Task: estimate the ML-r2SCAN+rVV10 result for C₈H₈FNO (space group No. 9).
Answer: hole mass 8.5 m_e

Q: What does ML-r2SCAN+rVV10 give for C₃H₉Cl₂O₅ (space group No. 2)?
A: The hole mass is 9.5 m_e.

Q: What does ML-r2SCAN+rVV10 give for C10H11FeN4O3W (space group P-1)?
A: The hole mass is 17.4 m_e.

Q: What does ML-r²SCAN give for AlCO₂N (space group No. 15)?
A: The hole mass is 1.74 m_e.

Task: estimate the ML-r2SCAN+rVV10 result for C18H30S24Zn3 (space group C2).
Answer: hole mass 5.5 m_e

Q: What does ML-r2SCAN+rVV10 give for Li6La3Y4InTe15 (space group P2/m)?
A: The hole mass is 0.68 m_e.

Task: estimate the ML-r2SCAN+rVV10 result for BaHgO4F6 (space group P2/m).
Answer: hole mass 11.0 m_e

Q: What does ML-r2SCAN+rVV10 give for N₁₅H₂₁Ni₃ (space group No. 146)?
A: The hole mass is 4.9 m_e.

Q: What does ML-r²SCAN give for Li₂CdSiO₄ (space group No. 121)?
A: The hole mass is 2.40 m_e.

Q: What does ML-r2SCAN+rVV10 give for InP₅Se₄S₆ (space group No. 34)?
A: The hole mass is 2.30 m_e.

Q: What does ML-r2SCAN+U give for KNi(SeO₄)F (space group No. 33)?
A: The hole mass is 8.5 m_e.

Task: estimate the ML-r²SCAN result for LiBa₄AuO₆ (space group No. 63).
Answer: hole mass 1.99 m_e

Task: estimate the ML-r²SCAN result for CaSc₂Te₄ (space group No. 166).
Answer: hole mass 0.53 m_e

Q: What does ML-r²SCAN give for La₂HfO₅ (space group No. 156)?
A: The hole mass is 3.07 m_e.

Q: What does ML-r²SCAN give for CdSn₂SeS₂ (space group No. 9)?
A: The hole mass is 0.63 m_e.

Q: What does ML-r2SCAN+rVV10 give for C7H14N4O3 (space group P-1)?
A: The hole mass is 9.9 m_e.